## BaY₂PdO₅ (P4/mbm, no. 127)
ML-r²SCAN results
remark: without LO-TO splitting
highest phonon wavenumber at q = 0 (without LO–TO splitting): 708 cm^-1

## MgNiGe₂Pt₂ (I4/mcm, no. 140)
ML-r²SCAN results
remark: without LO-TO splitting
highest phonon wavenumber at q = 0 (without LO–TO splitting): 294 cm^-1

## Ba₂Sc₄NiS₂O₁₅ (I4/mmm, no. 139)
ML-r²SCAN results
remark: without LO-TO splitting
highest phonon wavenumber at q = 0 (without LO–TO splitting): 1015 cm^-1

## Al₃Tl₃Ga₄Te₁₁Se₄ (Fdd2, no. 43)
ML-r²SCAN results
remark: without LO-TO splitting
highest phonon wavenumber at q = 0 (without LO–TO splitting): 371 cm^-1

## BaSr2Mg6Ti6H42 (P-1)
ML-r²SCAN results
remark: without LO-TO splitting
highest phonon wavenumber at q = 0 (without LO–TO splitting): 1738 cm^-1

## Cd₂Nb₂O₇ (Fd3̄m, no. 227)
ML-r²SCAN results
remark: without LO-TO splitting
highest phonon wavenumber at q = 0 (without LO–TO splitting): 887 cm^-1

## ZrF5 (Pbcm)
ML-r2SCAN+U+rVV10 results
remark: without LO-TO splitting
highest phonon wavenumber at q = 0 (without LO–TO splitting): 715 cm^-1

## Zr₄Zn₂NiS₂ (C2/m, no. 12)
ML-r²SCAN results
remark: without LO-TO splitting
highest phonon wavenumber at q = 0 (without LO–TO splitting): 340 cm^-1

## O₆H₄HgW₄S₂ (C2/c, no. 15)
ML-r2SCAN+rVV10 results
remark: without LO-TO splitting
highest phonon wavenumber at q = 0 (without LO–TO splitting): 2896 cm^-1

## SbPd₅RhSe₉ (Cc, no. 9)
ML-r²SCAN results
remark: without LO-TO splitting
highest phonon wavenumber at q = 0 (without LO–TO splitting): 258 cm^-1

## MnFe₂(PO₄)₃ (C2/c, no. 15)
ML-r2SCAN+U results
remark: without LO-TO splitting
highest phonon wavenumber at q = 0 (without LO–TO splitting): 1182 cm^-1

## LaBiO₃ (R3̄, no. 148)
ML-r²SCAN results
remark: without LO-TO splitting
highest phonon wavenumber at q = 0 (without LO–TO splitting): 559 cm^-1

## Be₄N₂HF (I4̄2m, no. 121)
ML-r2SCAN+rVV10 results
remark: without LO-TO splitting
highest phonon wavenumber at q = 0 (without LO–TO splitting): 1619 cm^-1

## CsKH₂Se₂O₈ (P1, no. 1)
ML-r²SCAN results
remark: without LO-TO splitting
highest phonon wavenumber at q = 0 (without LO–TO splitting): 3018 cm^-1

## Sr(BrO₃)₂ (Cc, no. 9)
ML-r²SCAN results
remark: without LO-TO splitting
highest phonon wavenumber at q = 0 (without LO–TO splitting): 848 cm^-1

## Ba₆Al₇BiO₁₈ (Imma, no. 74)
ML-r2SCAN+U results
remark: without LO-TO splitting
highest phonon wavenumber at q = 0 (without LO–TO splitting): 909 cm^-1